Rough figures, taken from calculations and perturbed at random

Crystal  Space group  Case  Theory  Remark  Result
hexagonal La2O3  -  Al-on-La substitution paired with an extra O atom between lattice sites at nearest-neighbour distance  approximate HSE06  -  binding energy (positive if they attract) (between neutral defects) 0.78 eV
InGaZnO4  P2/m  interstitial F adjacent to Al on the Zn sublattice, an ordered alloy  approximate HSE06  F_i can rearrange into a lower defect  energy gain upon Al_Zn(+1) + F_i(-1) → Al_Zn–F_i(0) 0.73 eV
alpha-quartz GeO2  P3121  Al on Ge's site next to Si on Ge's site  approximate HSE06  -  binding energy of the +1 complex -0.25 eV
monoclinic ZrO2  P21/c  Ga_Zr-Nb_Zr pair  approximate HSE06  -  binding energy of the complex formed via Ga_Zr(-1) + Nb_Zr(-1) → Ga_Zr–Nb_Zr(-2) -0.08 eV
zinc-blende GaAs  F-43m  B_Ga-V_Ga pair  approximate HSE06  B_Ga–v_Ga can rearrange into a lower defect; v_Ga can rearrange into a lower defect  binding energy of the pair in charge state -1 -0.33 eV
β-Ga2O3  -  C on O's site next to N on O's site  approximate HSE06  -  Fermi-level-dependent binding energy at mid-gap 2.5 eV
cubic InP  F-43m  single Mg atom replacing In and the P monovacancy side by side  approximate HSE06  -  complex binding energy for total charge +2 0.87 eV
wurtzite AlN  -  substitutional Ga on the Al site with a vacancy on the Al sublattice as its nearest neighbour  approximate HSE06  Ga_Al–v_Al can rearrange into a lower defect; v_Al can rearrange into a lower defect  binding energy with the Fermi level at mid-gap -0.11 eV
hexagonal BN  -  Al on B's site next to Si on B's site  approximate HSE06  -  charge-conserving binding energy for Al_B(0) + Si_B(-1) → Al_B–Si_B(-1) 1.06 eV
alpha-quartz SiO2  -  F_O-V_O pair  approximate HSE06  F_O–v_O(+3) may not be converged  pair binding energy (F_O(+1) + v_O(+2) → F_O–v_O(+3)) -0.47 eV
wurtzite GaN  P63mc  substitutional Ca on the Ga site and the Fe_Ga substitutional defect on neighbouring sites  approximate HSE06  -  binding energy (positive if they attract) (Ca_Ga(+1) + Fe_Ga(0) → Ca_Ga–Fe_Ga(+1)) 0.28 eV
rock-salt MgO  -  substitutional N on the O site and the B-on-Mg substitution side by side  approximate HSE06  -  pair binding energy (B_Mg(+1) + N_O(-1) → B_Mg–N_O(0)) 1.99 eV
4H-silicon carbide  -  Cl on the C site neighboring vanadium on the Si site  approximate HSE06  -  complex binding energy for (Cl$_{C}$-vanadium$_{Si}$)$^{-}$ formed from Cl$_{C}^{0}$ + vanadium$_{Si}^{-}$ (positive means attraction) 1.35 eV
bixbyite In2O3  -  vacant O site beside Hf at an In site  approximate HSE06  -  energy gain upon Hf_In(+1) + v_O(+2) → Hf_In–v_O(+3) -0.69 eV
α-Al2O3  R-3c  nearest-neighbour configuration of a single Ga atom replacing Al and the Cu interstitial  approximate HSE06  -  fixed-charge binding energy (q = +2) 0.32 eV
zinc-blende GaP  -  nearest-neighbour configuration of N at a site normally held by P and S at a site normally held by P  approximate HSE06  the host may rearrange around N_P–S_P(-1)  binding energy associated with N_P(0) + S_P(+1) + 2 e⁻ → N_P–S_P(-1) 0.89 eV